Machine-learning estimates for known or invented materials:

We ran ML-HSE06 with spin–orbit coupling on the In0.375Ga0.625As0.0625Sb0.9375–In0.3125Al0.6875As0.5625Sb0.4375 heterointerface, (110) orientation, at the in-plane lattice constant of GaSb (remark: this method failed a lab check) and found that its electron barrier from the first layer into the second is 0.14 eV.